formula	space group	system	method	remark	result
AsISeSnTh	Pmmn	temperature: 300	ML-r²SCAN+rVV10	-	mean κ_lat at 300 K with no phonon–isotope scattering (r2SCAN phonon BTE) 1.91 W/m-K
amorphous Fe80N12P8	-	-	ML-r2SCAN meta-GGA	a learned potential made the glass	ρ 7.17 g cm⁻³
AgZnInSe3	Cm	-	ML-r²SCAN+rVV10	without LO-TO splitting	highest-frequency Γ mode without LO–TO splitting 232 cm⁻¹
β-Al0.75In0.5Ga0.75O3/β-AlIn0.5Ga0.5O3 heterojunction, coherently strained to (001)-oriented β-Al1.25Ga0.75O3	-	-	an ML model of a dielectric-dependent hybrid + spin-orbit coupling	this method failed a lab check	conduction band step from β-Al0.75In0.5Ga0.75O3 to β-AlIn0.5Ga0.5O3 0.10 eV
HfZr3N2	P-3m1	(0001) surface	ML-r2SCAN meta-GGA	-	surface energy σ 2.03 J m⁻²
cubic C (111) with a tetragonal Ba2ZrO4 (110) overlayer, fit 3	-	-	ML-r²SCAN+rVV10 with HSE06 band edges	-	valence band step from C to Ba2ZrO4 -0.94 eV
CrMo2Na2O14Si2	P1	-	ML-HSE06 hybrid DFT	-	high-frequency relative permittivity 3.11
Si0.28125Ge0.71875/GaP heterojunction, coherently strained to (001)-oriented GaAs	-	-	ML-HSE06 + spin-orbit coupling	this method failed a lab check	valence band step from GaP to Si0.28125Ge0.71875 0.61 eV
SrZnMgF6	P42nm	-	ML-HSE06 hybrid DFT	-	high-frequency relative permittivity 2.02
AlCa3Ga3In2	P-6m2	-	ML-r2SCAN meta-GGA	-	electrical resistivity at 300 K 32.4 micro-ohm cm
La4Sb2I3	P-3m1	-	ML-r²SCAN+rVV10	-	E_form -1.57 eV per atom
ZnS0.5Te0.5/CdS heterojunction, coherently strained to (001)-oriented GaAs	-	-	ML-HSE06 + spin-orbit coupling	this method failed a lab check	conduction band step from ZnS0.5Te0.5 to CdS -1.18 eV
Sc5Pb3 on a BP (110) substrate	-	-	ML-r²SCAN with HSE06 band edges	this method failed a lab check	ΦBn 1.21 eV
Ba6Cu4Pd9Pt12Ti3	R3	-	ML-r2SCAN meta-GGA	-	free-carrier plasma frequency 2.11 eV
film of CsCl-type LiTl (100) on cubic GaAs (100)	-	-	ML-r²SCAN+rVV10	this method failed a lab check	work of separation W_sep 1.47 J m⁻²
Ga (010)/BaO-ended cubic perovskite-type BaTiO3 (001) stack	-	-	ML-r²SCAN+rVV10	this method failed a lab check	work of separation W_sep 0.62 J m⁻²
Gd8AgGa7O24	P-1	(010) surface	ML-r2SCAN meta-GGA	-	surface energy σ 1.33 J m⁻²
In0.625Al0.375As/AlAs0.8125P0.0625Sb0.125 on InP(001)	-	-	ML-HSE06 + spin-orbit coupling	this method failed a lab check	valence band step from AlAs0.8125P0.0625Sb0.125 to In0.625Al0.375As 0.08 eV
Si0.6875Ge0.3125/Si0.875Sn0.125 heterojunction, coherently strained to (001)-oriented Si0.75Ge0.25	-	-	ML-HSE06 + spin-orbit coupling	this method failed a lab check	valence band step from Si0.875Sn0.125 to Si0.6875Ge0.3125 -0.17 eV
amorphous arsenic-tellurium-selenium (14 at.% As, 36 at.% Te and 50 at.% Se)	-	-	ML-r²SCAN+rVV10	a learned potential made the glass	energy of formation from the elements 0.07 eV per atom
largely disordered Zr3Sc gate on a-HfO2, with 7 interfacial O atoms per nm²	-	-	ML-r2SCAN meta-GGA	a learned potential made the glass; this method failed a lab check	effective work function (EWF) 3.45 eV
film of rhombohedral Y2C (0001) on hexagonal Ti5Si3 (10-11)	-	-	ML-r²SCAN+rVV10	this method failed a lab check	work of separation W_sep 2.50 J m⁻²
Ca5Mg15Cu6Pd2	Pm	-	ML-r2SCAN meta-GGA	-	free-carrier plasma frequency 4.35 eV
O7Ra2Sn2Sr	I4/mmm	-	ML-HSE06 hybrid DFT	-	estimated band-gap energy 3.32 eV
Nd4GaBiTe6O27	Pcca	-	ML-r2SCAN meta-GGA	-	effective mass of electrons 0.62 m_e
amorphous tin-tellurium-selenium (11 at.% Sn, 71 at.% Te and 18 at.% Se)	-	-	ML-r²SCAN+rVV10	a learned potential made the glass	elastic modulus 20.0 GPa
AlNd3NiS7	P6_3	at T = 300 K	ML-r2SCAN meta-GGA	-	lattice contribution to thermal conductivity in the isotopically pure limit 1.82 W/m-K
1L GaS supported on Rh (100)	-	-	ML-r²SCAN+rVV10	-	energy per unit area to separate the interface into unrelaxed slabs 1.46 J m⁻²
amorphous SiO2/HfO2 with an oxide layer of 75% Ge and 25% Li	-	-	ML-r2SCAN meta-GGA	a learned potential made the glass; this method failed a lab check; the HfO2 is largely crystalline	gate threshold voltage shift -0.387 V
C2MoSc2	C2/c	one molybdenum and one scandium atom with their lattice sites swapped, charge: 0	ML-r2SCAN meta-GGA	-	swap energy ΔE_swap for two nearby atoms 2.22 eV
1L α-In2Se3 (octahedral In down) supported on As (01-12)	-	-	ML-r²SCAN+rVV10 with HSE06 band edges	this method failed a lab check	ΦBn -0.33 eV
Cu2Se3Si	Cc	F replacing Se (F(Se))	ML-r²SCAN with HSE06 band edges	further charges may be stable	(0/-1) acceptor level above the valence band 0.91 eV